CaY3Sc4Ni16 (R3) / ML-r²SCAN / bulk modulus 133 GPa
K3RbGa4H2Pb6 (P-1) / ML-r²SCAN / static ε_r 20
NaBaH2F (Pnma) / ML-r²SCAN and HSE06 / static ε_r 10
B2O3(01−11) (trigonal boria type)–Be(0001) interface / ML-r²SCAN+rVV10 with HSE06 band edges / n-type Schottky barrier 3.9 eV
Ca0.8Nb0.2O1.11N0.12/GaN / ML-r²SCAN with hybrid band edges (remark: a learned potential made the glass; this method failed a lab check) / conduction band offset (Ca0.8Nb0.2O1.11N0.12 relative to GaN) 1.2 eV
Sn2VO4 (P4_2/mbc) / ML-HSE / predicted band gap 1.5 eV
LiBeAlSi3As6 (P21) / ML-HSEsol / static ε_r 11
(101)-oriented Ag2ZnGeS4 surface (I-4) / ML-r²SCAN / specific surface energy 0.4 J/m2
TiPt8/AlSb(110) Schottky contact / ML-r²SCAN with HSE06 band edges (remark: this method failed a lab check) / n-type Schottky barrier 1.0 eV
sinoite (disilicon dinitride oxide), interstitial hydrogen atom (H_{i}) / an ML model of the study of a defect (r²SCAN, against HSE06's band edges) (remark: further charges may be stable) / mid-gap defect formation energy in the most favourable chemical-potential limit 2.1 eV
(101)-oriented trimagnesium phosphate surface (P2_1/c), from the bulk band edges / ML-r²SCAN+U / valence band maximum below the vacuum level 8.1 eV
(001)-oriented Ca2HfS4 surface (I4/mmm) / ML-r²SCAN+rVV10 / valence band maximum below the vacuum level 5.4 eV
Re2O3(HfO4)2 (Pnma) / ML-r²SCAN / electron effective mass 2.5 m_e
a-In12Ge9Se79 (at.%) / ML-r²SCAN+rVV10 (remark: a learned potential made the glass) / Young's modulus (Y) 18 GPa
interface of Ga0.625In0.375As with GaSb0.3125As0.6875 (substrate: GaAs(001)) / ML-HSE06 + spin-orbit coupling (remark: this method failed a lab check) / valence band discontinuity ΔE_v (positive if higher in In0.375Ga0.625As) -0.3 eV
Cs3InP2 (P-1) / ML-r²SCAN+rVV10 (remark: without LO-TO splitting) / top zone-centre optical mode 306 cm^-1
amorphous Ge53Se47 / ML-r²SCAN+rVV10 (remark: a learned potential made the glass) / mass density (ρ) 4.8 g/cm3
TiSnO3 (P21/m), Sb on Sn's site / ML-r²SCAN+rVV10 with HSE06 band edges (remark: further charges may be stable) / (1+/0) charge transition level above the VBM 2.3 eV
(111)-oriented ytterbium hexaboride surface (Pm-3m) / ML-r²SCAN / specific surface energy 1.9 J/m2
LiCrO4 (P21/c) / ML-r²SCAN+U / bulk modulus 30 GPa
TlBrCl4 (Fddd) / ML-r²SCAN+rVV10 / electron effective mass 0.9 m_e
RbBi (P2_12_12_1) / ML-r²SCAN+rVV10 / shear modulus G 6 GPa
Bi in Cu at 500 K / ML-r²SCAN / grain boundary segregation free energy -1.0 eV
cubic Tl2PtCl6(111) covered by 4H-CdBr2(0001) / ML-r²SCAN+rVV10 with HSE06 band edges / valence band discontinuity ΔE_v (positive if higher in CdBr2) -0.5 eV
CaSbAsO6 (Pna2_1) / ML-r²SCAN / shear modulus G 85 GPa
Ir in Al at 400 K / ML-r²SCAN / grain boundary segregation free energy -0.6 eV
ZrRhCo2Au2 (C2/m) / ML-r²SCAN / bulk modulus 166 GPa
(010)-oriented CoRuO4 surface (P2/c) / ML-r²SCAN / work function φ 6.3 eV
a-MgO–TeO2 (96 mol% MgO, 4 mol% TeO2) / ML-r²SCAN+rVV10 (remark: a learned potential made the glass) / ΔE_form -2.8 eV/atom
Ge10H7Cl2NO (P-1) / ML-r²SCAN+rVV10 / electron effective mass 0.7 m_e
Os(0001) on Ni2Si(101) (Co2Si structure) / ML-r²SCAN+rVV10 (remark: this method failed a lab check) / interfacial work of separation 4.7 J/m2
a-SiO2–B2O3–Al2O3–TiO2 (71.1 mol% SiO2, 13.3 mol% B2O3, 7.2 mol% Al2O3, 8.4 mol% TiO2) / ML-r²SCAN+rVV10 (remark: a learned potential made the glass) / mass density (ρ) 2.3 g/cm3